Machine-learning estimates, not calculations

ML-HSE06 predicts that the Zr_Hf-Li_i pair in polar orthorhombic HfO2 has a charge-conserving binding energy for Zr_Hf(0) + Li_i(+1) → Zr_Hf–Li_i(+1) of 0.02 eV.
ML-HSE06 predicts that the Sn_Ga-F_i complex in CuAu-type InGaAs2 (an ordered alloy) has a complex binding energy, Sn_Ga(+1) + F_i(-1) → Sn_Ga–F_i(0) of 0.41 eV.
estimated HSE06 gives Ca on Si's site next to Zr on Si's site in β-Si3N4 a binding energy (positive if they attract) (Ca_Si(+1) + Zr_Si(0) → Ca_Si–Zr_Si(+1)) of 0.44 eV.
surrogate HSE06 gives B at a site normally held by Ga and substitutional Nb on the Ga site side by side in InGaZnO4 [P2/m] (an ordered alloy) a Fermi-level-dependent binding energy at the conduction band's bottom of 0.31 eV.
ML-HSE06 gives interstitial H with B substituting for Zn as its nearest neighbour in wurtzite ZnO [P63mc] a fixed-charge binding energy for B_Zn(+1) + H_i(+1) → B_Zn–H_i(+2) of 0.05 eV.
ML-HSE06 predicts that P on the N sublattice paired with Mg substituting for Si at nearest-neighbour distance in sinoite (Si2N2O) has a binding energy associated with Mg_Si(0) + P_N(0) → Mg_Si–P_N(0) of 2.56 eV.
ML-estimated HSE06 gives substitutional As on the O sublattice next to substitutional Hf on the Zr sublattice in monoclinic ZrO2 [P21/c] a binding energy (positive if they attract) (As_O(+2) + Hf_Zr(0) → As_O–Hf_Zr(+2)) of 0.09 eV.
ML-estimated HSE06 gives substitutional Hf on the Zn site with Al on the Zn sublattice as its nearest neighbour in zinc-blende ZnS [F-43m] a fixed-charge binding energy (q = +1) of 0.17 eV.
surrogate HSE06 gives Ca on In's site next to Ga on In's site in bixbyite In2O3 [Ia-3] a fixed-charge binding energy (q = -1) of 0.07 eV.
ML-HSE06 gives the Mg_Si-Sc_C complex in 4H-SiC a binding energy with the Fermi level at the valence band's top of 2.41 eV.
ML-HSE06 gives the Al_Si-N_i complex in c-Si a binding energy of the neutral pair of 1.64 eV.
ML-HSE06 predicts that substitutional Zr on the Ga site and Ba occupying one Ga site side by side in beta-Ga2O3 [C2/m] has a binding energy of the neutral pair of 3.49 eV.
ML-predicted HSE06 predicts that As on the N sublattice with the Ge_Al substitutional defect as its nearest neighbour in wurtzite AlN has a reaction energy gain for As_N(0) + Ge_Al(+1) → As_N–Ge_Al(+1) of 0.43 eV.
ML-predicted HSE06 predicts that a Sb_Cd substitution beside iodine replacing a tellurium atom in zinc-blende CdTe [F-43m] has a binding energy (positive if they attract) (between neutral defects) of 0.06 eV.
ML-predicted HSE06 gives the first-neighbour pair formed by one K atom in place of a host Mg atom and Hf substituting for Mg in rock-salt MgO a binding energy (positive if they attract) (Hf_Mg(0) + K_Mg(-1) → Hf_Mg–K_Mg(-1)) of 0.2 eV.
ML-estimated HSE06 gives an extra Cu atom between lattice sites immediately neighbouring one B atom in place of a host C atom in C [Fd-3m] a E_B (neutral) of 5.08 eV.